This document contains no calculations or measurements, only machine-learned estimates of what each named method would give. Some random noise has been added.

With the estimated r2SCAN functional, the solute segregation energy (energy with the dopant at its preferred interface site less that with it in the semiconductor) for a single Na interstitial at the plane of contact between amorphous Dy0.9Si0.1O1.55 and SiGe(001) (remark: an idealized interface; a learned potential made the glass) works out to -3.0 eV.
According to estimated r2SCAN, the segregation energy (minimum dopant energy over interface sites minus its energy within the semiconductor) for the Nb/SiGe(110) interface with Be on a host lattice site (remark: an idealized interface) equals about -1.36 eV.
[estimated r2SCAN] The best-site segregation energy (interface minus semiconductor interior) for the PtSn4/Si(110) heterointerface hosting the Nb interstitial (remark: an idealized interface) is -1.50 eV.
Q: What is the estimated r2SCAN dopant segregation energy for the Ti2Pd/Ge(111) interface with Zn substituting for Ge (remark: an idealized interface)? A: -1.4 eV.
In estimated r2SCAN, the segregation energy (minimum dopant energy over interface sites minus its energy within the semiconductor) associated with Zn on a host lattice site at the boundary between Ge(111) and a film of NiSi (remark: an idealized interface) is about -0.5 eV.
Property: bulk-to-interface segregation energy; system: an interstitial Cr atom at the interface of Si(001) with an overlayer of TiIr (remark: an idealized interface); estimated r2SCAN value: -2.1 eV.
For the Nb_i defect at the interface that SiGe(110) forms with V5Si3 (relaxed from COD 1539602) (remark: an idealized interface), estimated r2SCAN gives the segregation energy as -2.40 eV.
If estimated r2SCAN is used for Sb at a site normally held by Ge at the interface of Ge(110) with an overlayer of Na (remark: an idealized interface), the resulting segregation energy is -2.03 eV.
The estimated r2SCAN prediction for the segregation energy per atom (most stable interface position minus a position inside the semiconductor) of Ag at an interstitial site at the interface of CoSi2 on Si(110) (remark: an idealized interface) is -1.8 eV.
The predicted segregation energy per dopant atom for O at an interstitial site at the Ge(001) face beneath a layer of W (bcc) (remark: an idealized interface), using estimated r2SCAN, is -0.6 eV.
The segregation energy (negative when the best interface site is more stable than a site inside the semiconductor) for the Pt (fcc)/Ge(110) heterointerface hosting a single H interstitial (remark: an idealized interface), according to estimated r2SCAN, is -1.2 eV.
With estimated r2SCAN, the segregation energy (energy change on moving the dopant from inside the semiconductor to its most stable interface site) for the Ta_i defect in the interfacial region of CoSi (FeSi type)/SiGe(001) (remark: an idealized interface) is about -3.0 eV.
The estimated r2SCAN value of the segregation energy (energy change on moving the dopant from inside the semiconductor to its most stable interface site) for the F_i defect at the interface that Ge(110) forms with Nb2AlC (MAX phase) (remark: an idealized interface) is about -0.9 eV.
Property: interface segregation energy; system: a single Sn atom replacing Si at an interface site in the amorphous Ta0.6Si0.4O2.3/Si(001) stack (remark: an idealized interface; a learned potential made the glass); estimated r2SCAN value: -0.19 eV.
